Crystal & Space group & Functional & Permittivity at 633 nm (ε1) \\
\hline
Sn$_{21}$Co$_7$InSr$_8$Ba & #194 & ML-r2SCAN meta-GGA & 3.8 \\